Estimates, from a fitted model

Columns: ML-estimated enthalpy of formation [eV/atom]; ML-estimated volume per atom [Å^3]; ML-estimated bulk modulus [GPa]; ML-estimated thermal conductivity k [W/(m K)]; ML-estimated highest zone-centre phonon frequency [cm⁻¹]
In<sub>2</sub>SiTe: -0.19 30.6 50.0 3.8 350
Y<sub>3</sub>Ga<sub>2</sub>As<sub>5</sub>: -1.1 22.4 75 3.3 240
IrNi: 0.02 12.57 275 79 210
HoS<sub>0.41</sub>O<sub>0.59</sub>I: -2.6 26.3 34.1 1.9 540
K<sub>2</sub>SnF<sub>6</sub>: -3.0 15.23 26.3 2.6 580
Zr<sub>6</sub>Zn<sub>2</sub>Fe: -0.24 19.87 102 9 230
ErBrO: -3.3 20.0 44.9 3.7 520
Eu<sub>8</sub>Ga<sub>2</sub>Br<sub>12</sub>O<sub>5</sub>: -2.5 26.2 33.2 1.0 410
K<sub>4</sub>Al<sub>3</sub>H<sub>2</sub>F<sub>15</sub>: -3.3 13.19 32.6 1.9 1300
Ag2SiSe3 [Cc]: -0.34 23.9 45.8 0.22 460
Ce<sub>0.3</sub>Bi<sub>0.7</sub>Te<sub>1.95</sub> [P4/nmm]: -0.55 33.2 39.4 1.4 150
CaSiS<sub>3</sub>: -1.5 22.6 41.7 1.8 590
CaTiAlO<sub>4</sub>F: -3.5 11.53 119 3.7 850
TeZr<sub>2</sub>O<sub>6</sub> [C2/m]: -2.9 13.05 124 2.8 820
Ho<sub>2</sub>Te<sub>3</sub>SnO<sub>10</sub>Br<sub>2</sub>: -2.0 17.37 47.2 1.0 760
Co<sub>17</sub>Si<sub>4</sub>: -0.23 10.96 204 20 350
Nb<sub>2</sub>Ni<sub>3</sub>: -0.24 13.51 202 26 270
TbTeCl: -2.0 28.5 47.0 1.4 220
LiS: -1.1 16.98 31.8 2.5 520
KTe<sub>4</sub>Br: -0.50 36.0 17.0 0.66 180
AgBi<sub>3</sub>BO<sub>3</sub>F<sub>7</sub>: -2.1 14.26 52 0.55 1000
PdCl4: -0.41 24.2 15.7 3.3 430
CaMg(GeO<sub>3</sub>)<sub>2</sub>: -2.6 11.73 107 5.4 880
Ce3Sn11 [Immm]: -0.52 26.6 58 21 160